Properties predicted by machine learning for known or invented materials (not simulated directly):

With ML-r²SCAN, we obtain for amorphous Ni48W41Nb11 (remark: a learned potential made the glass) a mean bond length ⟨d⟩ of 2.693 angstrom.

With ML-r2SCAN+rVV10, we obtain for glassy Ti–Bi–Ta–O (17.1 at.% Ti, 11.3 at.% Bi, 5.8 at.% Ta and 65.8 at.% O) (remark: a learned potential made the glass) a mean bond length ⟨d⟩ of 2.085 angstrom.

With ML-r2SCAN+rVV10, we obtain for glassy SiCNO (atomic ratio Si:C:N:O = 38:41:17:4, 2.279 g/cm3) (remark: a learned potential made the glass) a mean bond length ⟨d⟩ of 1.777 angstrom.

With ML-r2SCAN+rVV10, we obtain for glassy InSbTeSe (atomic ratio In:Sb:Te:Se = 15:25:24:36) (remark: a learned potential made the glass) a mean bond length ⟨d⟩ of 2.761 angstrom.

With ML-r2SCAN+rVV10, we obtain for glassy GeAsSe (atomic ratio Ge:As:Se = 22:22:56) (remark: a learned potential made the glass) a mean bond length ⟨d⟩ of 2.411 angstrom.

Calculations on glassy Si–B–Al–O (19.5 at.% Si, 14.8 at.% B, 1.8 at.% Al and 63.9 at.% O) with ML-r2SCAN+rVV10 (remark: a learned potential made the glass) yield a mean bond length ⟨d⟩ of 1.532 angstrom.

Calculations on amorphous B53Si47 at 2.251 g/cm³ with ML-r2SCAN+rVV10 (remark: a learned potential made the glass) yield a mean bond length ⟨d⟩ of 2.029 angstrom.

Calculations on glassy Al–Sr–Si–O (28.8 at.% Al, 5.6 at.% Sr, 5.6 at.% Si and 60 at.% O) with ML-r2SCAN+rVV10 (remark: a learned potential made the glass) yield a mean bond length ⟨d⟩ of 1.945 angstrom.

Calculations on amorphous Si77Mg18Ta5 oxide with ML-r2SCAN+rVV10 (remark: a learned potential made the glass) yield a mean bond length ⟨d⟩ of 1.716 angstrom.

Calculations on amorphous Mg73Si17Hf10 oxide with ML-r2SCAN+rVV10 (remark: a learned potential made the glass) yield a mean bond length ⟨d⟩ of 1.981 angstrom.

With ML-r2SCAN+rVV10, we obtain for glassy InGeTe (atomic ratio In:Ge:Te = 15:44:41) (remark: a learned potential made the glass) a mean bond length ⟨d⟩ of 2.712 angstrom.

Calculations on melt-quenched amorphous FeMoBC (atomic ratio Fe:Mo:B:C = 71:4:16:9) with ML-r²SCAN (remark: a learned potential made the glass) yield a mean bond length ⟨d⟩ of 2.458 angstrom.